Rough figures, taken from calculations and perturbed at random.

At the approximate r2SCAN level, the energy barrier for migration along [0 0 1] for interstitial Ar (Ar_i) diffusion in ordered ferroelectric Hf0.5Zr0.5O2 (charge state 0) (remark: r2SCAN's barrier changed by -0.35 eV from the smaller supercell to the larger, so it may not be converged in the cell's size) is about 1.4 eV.
Going by approximate HSE06, the 3D migration barrier for Mo migration by the interstitial mechanism in InP (F-43m, zinc-blende, charge +1, unpaired electrons: 5) (remark: The test that the top is a first-order saddle didn't settle) should be 0.82 eV.
With approximate HSE06, the 3D migration barrier for interstitial Br (Br_i) diffusion in garnet Y3Al5O12 (charge state -1) (remark: In r2SCAN a form with the displaced host atom further from the guest, or the host further rearranged, lies up to 0.9 eV below the lowest compact form) is about 1.5 eV.
The 3D migration barrier obtained with approximate HSE06 for In migration by the interstitial mechanism in SiGe (F-43m, ordered zinc-blende, charge +1) (remark: In r2SCAN the search met a form with two or more host atoms on other elements' sites, 1.3 eV under the path's top) is 1.56 eV.
Within approximate HSE06, the 3D migration barrier for Pd migration by the interstitial mechanism in InP (F-43m, zinc-blende, charge 0) comes to about 0.61 eV.
Turning to migration of the Au_Ti–V_Ti pair in rock-salt TiC (remark: The search reached its limit of time before it had tried every likely hop, so a lower path is likelier than usual; The C atoms round a vacancy of Ti can bond to each other in many ways, of which a search meets only some), the approximate r2SCAN 3D migration barrier amounts to about 5.93 eV.
This section concerns Sb migration by the interstitial mechanism in Y3Al5O12 (Ia-3d, garnet, charge -1) (remark: In r2SCAN a form with the displaced host atom further from the guest, or the host further rearranged, lies up to 0.4 eV below the lowest compact form; The lowest form's or the saddle's largest moves, in the smaller cell and then in HSE06, add up to over 0.8 Å, so HSE06's value is less sure), whose 3D migration barrier in approximate r2SCAN is about 0.06 eV.
We consider interstitial Pd (Pd_i) diffusion in hexagonal BN (charge state 0), for which the approximate HSE06 migration energy in the (0 0 1) plane is about 0.31 eV.
[approximate HSE06] The 3D migration barrier for migration of the Se_As–V_As pair in GaAs (charge state -2) is about 3.19 eV.
The predicted energy barrier for migration along [0 1 0] for interstitial Fe (Fe_i) diffusion in θ-Al2O3 (charge state +1, unpaired electrons: 3), using approximate r2SCAN, is about 0.11 eV.
The entry for W migration by the vacancy mechanism in Ni (Fm-3m, fcc, on Ni's site, paired with a vacancy of Ni) records the approximate r2SCAN 3D migration barrier as about 1.31 eV.
Using approximate r2SCAN, we find that the 3D migration barrier for migration of the Ni_Ru–V_Ru pair in Ru is 2.12 eV.
The value we adopt for the approximate r2SCAN 3D migration barrier of interstitial Al (Al_i) diffusion in GaP (charge state +1) is about 1.5 eV.
Approximate HSE06 3D migration barrier for S migration by the interstitial mechanism in BN (F-43m, zinc-blende, charge +2, unpaired electrons: 2) (remark: If the spin changes on the way, to 0 unpaired electrons, the barrier in r2SCAN could be as low as 4.10 eV; If the spin changes on the way, to 0 unpaired electrons, the barrier in HSE06 could be as low as 4.08 eV): 4.51 eV.
As for Al migration by the vacancy mechanism in GaSb (F-43m, zinc-blende, on Ga's site, paired with a vacancy of Ga, charge -3), the 3D migration barrier with approximate HSE06 comes out at 1.93 eV.
